Estimates, from a fitted model

# ML-estimated bulk modulus K [GPa]
Fe$_{7}$Ge: 140
Ba$_{3}$Cr$_{2}$(SiO$_{4}$)$_{3}$: 109
Ti3Si0.9Ge0.1C2: 183
Fe$_{2.05}$Bi$_{0.95}$O$_{4}$: 84
Al$_{2}$CoSe$_{4}$: 43.0
Se$_{0.97}$Te$_{0.03}$: 15.0
YbBiIn: 47.1
ReN3: 112
Cr$_{2}$FeKO$_{8}$: 32.2
Zn$_{1.4}$Cd$_{1.6}$As$_{2}$: 61
Se$_{0.9}$S$_{0.1}$: 14.8
Li$_{3}$Sn$_{3}$As$_{3}$O$_{17}$: 82
Co8.29Fe0.71S8: 118
NaRbO: 35.5
Ba0.1Sr0.9O6: 27.3
AlCMo: 196
SnC$_{2}$ (#205): 172
NaFe2Sb2: 39.2
PrHf$_{3}$AlGe$_{3}$O$_{15}$: 161
InCoO$_{3}$: 204
AgTe3Cl13: 13.3
In$_{2}$(FeGe)$_{3}$: 103
FeCoMoRh: 229
SrMnH9: 32.3
Zr$_{0.9}$Er$_{0.1}$Pd$_{3}$B$_{0.32}$: 176
CdSnN$_{2}$: 125
GdPS$_{3}$: 51
Al0.801B2Sn0.089: 161
Rb$_{2}$KSc$_{0.97}$Mn$_{0.03}$F$_{6}$: 38.5
NaSi$_{2}$PO$_{6}$: 58
As$_{0.99}$Sb$_{0.01}$: 40.4
Sb7Pt3: 137